Learned estimates of DFT results for real and hypothetical materials (not simulated directly):

amorphous In<sub>0.51</sub>Zn<sub>0.32</sub>Sn<sub>0.17</sub>O<sub>1.425</sub> was studied in ML-r2SCAN+rVV10 (remark: a learned potential made the glass), where its density equals 6.5 g cm⁻³. Within ML-r2SCAN+rVV10, amorphous In62Sn26Ga12 oxide (remark: a learned potential made the glass) is found to have a density of 6.7 g cm⁻³. Within ML-r2SCAN+rVV10, amorphous Si<sub>0.73</sub>Zr<sub>0.27</sub>O<sub>2</sub> (remark: a learned potential made the glass) is found to have a density of 2.9 g cm⁻³. Within ML-r2SCAN+rVV10, amorphous Ga<sub>2</sub>O<sub>3</sub>-SnO<sub>2</sub>-ZrO<sub>2</sub> (39.9 mol% Ga<sub>2</sub>O<sub>3</sub> and 8.4 mol% ZrO<sub>2</sub>, balance SnO<sub>2</sub>) (remark: a learned potential made the glass) is found to have a density of 5.9 g cm⁻³. amorphous Ge54P46 oxynitride with 52% N was studied in ML-r2SCAN+rVV10 (remark: a learned potential made the glass), where its density equals 3.7 g cm⁻³. Within ML-r2SCAN meta-GGA, amorphous Ni<sub>65</sub>Ta<sub>27</sub>P<sub>8</sub> (remark: a learned potential made the glass) is found to have a density of 11.8 g cm⁻³. amorphous In<sub>45</sub>Si<sub>22</sub>S<sub>22</sub>Se<sub>11</sub> was studied in ML-r2SCAN+rVV10 (remark: a learned potential made the glass), where its density equals 4.9 g cm⁻³. Within ML-r2SCAN+rVV10, amorphous SiO<sub>2</sub>-B<sub>2</sub>O<sub>3</sub>-Al<sub>2</sub>O<sub>3</sub> (21.3 mol% B<sub>2</sub>O<sub>3</sub> and 12 mol% Al<sub>2</sub>O<sub>3</sub>, balance SiO<sub>2</sub>) (remark: a learned potential made the glass) is found to have a density of 2.2 g cm⁻³. Within ML-r2SCAN meta-GGA, amorphous Fe<sub>49</sub>P<sub>33</sub>Ni<sub>18</sub> (remark: a learned potential made the glass) is found to have a density of 6.9 g cm⁻³. amorphous Ti<sub>69</sub>Co<sub>18</sub>Ta<sub>13</sub> was studied in ML-r2SCAN meta-GGA (remark: a learned potential made the glass), where its density equals 7.0 g cm⁻³. Within ML-r2SCAN+rVV10, amorphous Al64Sr36 oxide (remark: a learned potential made the glass) is found to have a density of 3.6 g cm⁻³. amorphous Zr<sub>64</sub>B<sub>27</sub>Nb<sub>9</sub> was studied in ML-r2SCAN meta-GGA (remark: a learned potential made the glass), where its density equals 6.4 g cm⁻³. Within ML-r2SCAN+rVV10, amorphous Mg43Co33La15Al9 oxide (remark: a learned potential made the glass) is found to have a density of 4.5 g cm⁻³. Within ML-r2SCAN+rVV10, amorphous Al<sub>0.45</sub>B<sub>0.36</sub>La<sub>0.19</sub>O<sub>1.5</sub> (remark: a learned potential made the glass) is found to have a density of 3.6 g cm⁻³. amorphous In59Ga36Zn5 oxide was studied in ML-r2SCAN+rVV10 (remark: a learned potential made the glass), where its density equals 6.3 g cm⁻³. Within ML-r2SCAN+rVV10, amorphous Ge41Ga32Se27 (remark: a learned potential made the glass) is found to have a density of 5.1 g cm⁻³. Within ML-r2SCAN+rVV10, amorphous As11Se63Te26 (remark: a learned potential made the glass) is found to have a density of 4.8 g cm⁻³. amorphous Nb13Al87 was studied in ML-r2SCAN+rVV10 (remark: a learned potential made the glass), where its density equals 4.0 g cm⁻³. Within ML-r2SCAN meta-GGA, amorphous Zr91Li9 (remark: a learned potential made the glass) is found to have a density of 6.2 g cm⁻³. Within ML-r2SCAN+rVV10, amorphous Si52Zn39Al9 oxide (remark: a learned potential made the glass) is found to have a density of 3.3 g cm⁻³. amorphous Sn46Mg35Ag19 oxide was studied in ML-r2SCAN+rVV10 (remark: a learned potential made the glass), where its density equals 5.9 g cm⁻³. Within ML-r2SCAN+rVV10, amorphous Hf73Ti27 oxynitride with 71% N (remark: a learned potential made the glass) is found to have a density of 8.8 g cm⁻³. Within ML-r2SCAN+rVV10, amorphous Al<sub>2</sub>O<sub>3</sub>-GeO<sub>2</sub>-ZrO<sub>2</sub>-Li<sub>2</sub>O (35.9 mol% ZrO<sub>2</sub>, 23.1 mol% Al<sub>2</sub>O<sub>3</sub> and 5.1 mol% Li<sub>2</sub>O, balance GeO<sub>2</sub>) (remark: a learned potential made the glass) is found to have a density of 4.2 g cm⁻³. Within ML-r2SCAN+rVV10, amorphous Ta<sub>2</sub>O<sub>5</sub>-WO<sub>3</sub>-TiO<sub>2</sub> (28.2 mol% Ta<sub>2</sub>O<sub>5</sub> and 17.9 mol% TiO<sub>2</sub>, balance WO<sub>3</sub>) (remark: a learned potential made the glass) is found to have a density of 6.1 g cm⁻³. amorphous Al<sub>0.44</sub>Ti<sub>0.32</sub>Zr<sub>0.18</sub>Hf<sub>0.06</sub>O<sub>0.91</sub>N<sub>0.58</sub> was studied in ML-r2SCAN+rVV10 (remark: a learned potential made the glass), where its density equals 4.5 g cm⁻³. amorphous Sb97Al3 oxynitride with 30% N was studied in ML-r2SCAN+rVV10 (remark: a learned potential made the glass), where its density equals 5.7 g cm⁻³. Within ML-r2SCAN+rVV10, amorphous TiO<sub>2</sub>-ZnO-Nb<sub>2</sub>O<sub>5</sub> (25.7 mol% ZnO and 7 mol% Nb<sub>2</sub>O<sub>5</sub>, balance TiO<sub>2</sub>) (remark: a learned potential made the glass) is found to have a density of 4.4 g cm⁻³. amorphous Ge31Sb32Sn30Se7 was studied in ML-r2SCAN+rVV10 (remark: a learned potential made the glass), where its density equals 5.9 g cm⁻³. amorphous Te<sub>73</sub>La<sub>15</sub>S<sub>12</sub> was studied in ML-r2SCAN+rVV10 (remark: a learned potential made the glass), where its density equals 5.5 g cm⁻³. Within ML-r2SCAN+rVV10, amorphous Se41Sn40Ag19 oxide (remark: a learned potential made the glass) is found to have a density of 5.6 g cm⁻³. Within ML-r2SCAN+rVV10, amorphous Al<sub>0.75</sub>La<sub>0.15</sub>Ti<sub>0.1</sub>O<sub>0.62</sub>N<sub>0.62</sub> (remark: a learned potential made the glass) is found to have a density of 3.9 g cm⁻³. Within ML-r2SCAN+rVV10, amorphous Se<sub>39</sub>Ge<sub>32</sub>As<sub>25</sub>Te<sub>4</sub> (remark: a learned potential made the glass) is found to have a density of 4.7 g cm⁻³.